1. 2L-ZnC4Rb2O4(Rb2O)2: ML-r2SCAN+rVV10 (remark: this method failed a lab check) W_sep 0.31 J m-2
2. 2L-OsS2: ML-r2SCAN+rVV10 (remark: this method failed a lab check) W_sep 0.45 J m-2
3. 2L-CrSBr: ML-r2SCAN+rVV10 (remark: this method failed a lab check) W_sep 0.24 J m-2
4. 2L-TcTe2: ML-r2SCAN+rVV10 (remark: this method failed a lab check) W_sep 0.33 J m-2
5. 2L-Ta2Te: ML-r2SCAN+rVV10 (remark: this method failed a lab check) W_sep 0.52 J m-2
6. 2L-CrCuP2Se6: ML-r2SCAN+rVV10 (remark: this method failed a lab check) W_sep 0.27 J m-2
7. 2L-TiTeS: ML-r2SCAN+rVV10 (remark: this method failed a lab check) W_sep 0.32 J m-2
8. 2L-TiBiS: ML-r2SCAN+rVV10 (remark: this method failed a lab check) W_sep 0.40 J m-2
9. 2L-VRhZr4: ML-r2SCAN+rVV10 (remark: this method failed a lab check) W_sep 0.39 J m-2
10. 2L-NaNbCl6: ML-r2SCAN+rVV10 (remark: this method failed a lab check) W_sep 0.22 J m-2
11. 2L-HfTiSe4: ML-r2SCAN+rVV10 (remark: this method failed a lab check) W_sep 0.31 J m-2
12. 2L-AgSbP2Se6: ML-r2SCAN+rVV10 (remark: this method failed a lab check) W_sep 0.27 J m-2